Surrogate-model predictions

GeO2 (P42/mnm), Cd migration by the vacancy mechanism, rutile, on Ge's site, paired with a vacancy of Ge, charge -6 by ML-predicted r2SCAN meta-GGA => migration barrier 2.41 eV
cubic TiC (Fm3̄m), migration of the Cr_Ti–V_Ti pair, rock-salt by ML-estimated r2SCAN meta-GGA => migration barrier 5.06 eV
cubic BAs (F4̄3m), migration of the Ti_B–V_B pair, zinc-blende, charge state +2 by estimated r2SCAN meta-GGA => migration barrier 3.89 eV
CdTe, vanadium hopping between interstitial positions, charge state +2 by ML-HSE06 hybrid DFT => migration barrier 1.01 eV
GaP, vanadium hopping between interstitial positions, charge state +2 by ML-estimated r2SCAN meta-GGA => migration barrier 1.47 eV
hexagonal BN (P6₃/mmc), Cr hopping between interstitial positions, hexagonal, charge state +2 by ML-estimated r2SCAN meta-GGA => migration barrier 0.44 eV
rhombohedral LiTaO₃ (R3c), migration of the Si_O–V_O pair, rhombohedral, charge state +2 by ML-estimated HSE06 hybrid DFT => migration barrier 2.33 eV
Ge, migration of the Au_Ge–V_Ge pair, charge state -1 by estimated r2SCAN meta-GGA => migration barrier 1.06 eV